Surrogate-model predictions

Calculations on P6₃/mcm Ta₅N₆ (101̄0) deposited on P3̄1m Ta₂N (101̄0) with ML-r2SCAN+rVV10 yield a work of separation (WoS) of 5 J/m².